Approximate values from a learned model for possibly hypothetical materials (not first-principles results):

Compound; Symmetry; Theory; Formation enthalpy [eV/atom]
GaMg2CaN3; No. 186; ML-r2SCAN+rVV10; -0.93
CaSO3; No. 62; ML-r2SCAN+rVV10; -2.35
L-Ta3LiO8; -; ML-HSE06+D3; -2.95
Li4MoO5; I4; ML-r2SCAN+U; -2.25